Machine-learning estimates, not calculations

## CaSnF₆(11-20)/LuNiSb(110)
surrogate r2SCAN+rVV10 results
work of separation: 1.25 J/m^2

## I4/mcm CuAl2(211) on Fm-3m Co(100)
surrogate r2SCAN+rVV10 results
work of separation: 4.18 J/m^2

## titanium hydride (101)/MgB₉N(0001)
surrogate r2SCAN+rVV10 results
remark: this method failed a lab check: work of separation
work of separation: 2.17 J/m^2

## In(101) on BaF2(110) (fluorite structure)
surrogate r2SCAN+rVV10 results
remark: this method failed a lab check: a work of adhesion's change between two substrates
work of separation: 0.35 J/m^2

## Zr₂Ni(101)/ditantalum silicide (101)
surrogate r2SCAN+rVV10 results
work of separation: 4.62 J/m^2

## NbRh₃(110)/PtAl(110)
surrogate r2SCAN+rVV10 results
work of separation: 4.25 J/m^2

## Cmcm BaPdS2(110) on R-3m LiRhO2(10-14)
surrogate r2SCAN+rVV10 results
work of separation: 1.14 J/m^2

## niobium carbide (100)/SrMg₂Bi₂(0001)
surrogate r2SCAN+rVV10 results
remark: this method failed a lab check: work of separation
work of separation: 0.93 J/m^2